Predictions of a model fitted to DFT for real and hypothetical materials (not calculations).

We ran ML-r2SCAN on NiCa3GaSe3 (space group C2/m) and found that its predicted band gap is 0.0 eV.
We ran ML-r2SCAN on ZrMn2Sn5 (space group I4/mmm, #139) and found that its bulk modulus B_0 is 70 GPa.
We ran ML-r2SCAN on MgNi6In6 (space group Cm, #8) and found that its bulk modulus B_0 is 112 GPa.
We ran ML-r2SCAN on Cu2Zn(041) (space group Cmcm, #63) and found that its oxygen adsorption energy calculated with the r²SCAN functional is 0.4 eV.
We ran ML-r²SCAN with HSE06 band edges on Pm on In's site in In5P3S3 (space group Pmm2) (in the growth that favours it most) (remark: further charges may be stable) and found that its defect formation enthalpy with the Fermi energy at midgap is 1.3 eV.
When amorphous Ge19Si20As8S48Se5 is calculated with ML-r²SCAN+D3 (remark: a learned potential made the glass), the predicted band gap E_g excluding band-tail states is 2.1 eV.
We ran ML-HSE06 on Ca2B2SO8 (space group P61) and found that its clamped-ion dielectric permittivity ε(∞) is 2.8.
We ran ML-r²SCAN+rVV10 on Na2Ta3AsSe9 (space group Cm, #8) and found that its E_f is -0.9 eV/atom.
We ran ML-r2SCAN on MgGeN2 (space group P-4m2, #115) and found that its modulus of rigidity is 90 GPa.
When antifluorite Na2O is calculated with ML-r²SCANh, the static k value is 6.2.
We ran ML-r²SCAN+rVV10 on amorphous 81CaO–19ZrO2 (mol%) (remark: a learned potential made the glass) and found that its Young's modulus is 79 GPa.
We ran ML-r²SCAN+rVV10 with HSE06 band edges on a substitutional gallium impurity at the germanium site in CuInGeSe4 (space group I-4, #82) (remark: further charges may be stable) and found that its acceptor ionization energy (0/1−) is 0.1 eV.
We ran ML-RPBE on the (1-10) surface of C15H16ClN3O4 (space group P-1) and found that its E_ads(H) from RPBE is 0.4 eV.
We ran ML-r²SCAN+U on CuFe5(NO4)6 (space group R3, #146) and found that its CBM effective mass is 19 m0.
We ran ML-r²SCAN+rVV10 on a neutral Te vacancy in Na3Sr2GaAs2Te2 (space group Ibam) (Te-rich) and found that its formation enthalpy is 4.2 eV.
When amorphous 61SiO2–28GeO2–11SrO (mol%) is calculated with ML-r2SCAN (remark: a learned potential made the glass), the static relative permittivity is 5.6.
When amorphous 64.9SiO2–30.4MgO–4.7Al2O3 (mol%) is calculated with an ML model of a learned potential, the ρ_mass is 2.4 g/cm3.
We ran ML-HSE06 on Fr3Ce2ScF9 (space group P-3m1, #164) and found that its predicted band gap is 0.0 eV.
We ran ML-r2SCAN on Hf4CrZn3 (space group P4/mmm) and found that its Drude plasma energy ħΩ_p is 2.7 eV.
When Ta5Gd2C5 (space group I4/mmm) is calculated with ML-r2SCAN, the modulus of rigidity is 126 GPa.
When Sr2HgSn (space group Fm-3m, #225) (for T = 300 K) is calculated with ML-r2SCAN, the isotopically pure κ_ph is 1.0 W/m-K.
We ran ML-r2SCAN on AgAlAs2O7 (space group P-1, #2) and found that its effective hole mass is 10 m0.
We ran ML-r2SCAN on Zr3Ba on a hafnium silicate substrate (remark: a learned potential made the glass; this method failed a lab check) and found that its effective metal work function is 3.6 eV.
We ran ML-r²SCAN+U on Cs2WOCl5 (space group I4mm, #107) and found that its effective hole mass is 12 m0.
We ran ML-r²SCAN+rVV10 on monolayer GaTe on Bi(0001) and found that its work of separation without relaxation is 0.2 J/m2.
When amorphous Mn40Si60 (ρ = 1.357 g/cm³) is calculated with ML-r²SCAN+rVV10 (remark: a learned potential made the glass), the Young's modulus is 97 GPa.
We ran ML-r²SCAN+rVV10 on zinc selenide (110) (F-43m) with a ScPdSb(110) (F-43m) overlayer (remark: this method failed a lab check) and found that its work per unit area to separate the interface into two free surfaces is 0.9 J/m2.
When a dilute Au solute in Sn (space group I41/amd) is calculated with ML-r2SCAN, the heat of solution ΔH_sol from the pure element is 0.1 eV.
We ran ML-r²SCAN+rVV10 on amorphous 49P2O5–35Ga2O3–16In2O3 (mol%) (remark: a learned potential made the glass) and found that its energy of formation is -2.2 eV/atom.
When Zr4Ru7Ga2Te2 (space group Cmm2, #35) is calculated with ML-PBEsol, the bulk modulus B_0 is 186 GPa.
We ran ML-r2SCAN on HfOsPt3Au3 (space group Im-3m, #229) and found that its Drude plasma energy ħΩ_p is 4.2 eV.
When Sm3BiO6 (space group C2/m, #12) is calculated with ML-r2SCAN (remark: 4f levels left out), the predicted band gap is 3.0 eV.